Estimates, from a fitted model

The ML-estimated relative permittivity of Nd₃Bi₅O₁₂ is 26.6 at ambient temperature.
Thanks — so Rb2ErI5 has an ML-estimated formation enthalpy of -1.69 eV per atom, right?
material=Na₆CuS₄O₁₆, property=ML-estimated refractive index, value=1.51
The ML-estimated highest optical phonon frequency of Sr(HO)₂ at room temperature is 128 THz.
ML-estimated bandgap (Eu₂S₃): 1.67 eV
LuAs₄Ir₆ (P6̄m2) sample notes — ML-estimated characteristic Debye temperature should be 270 K.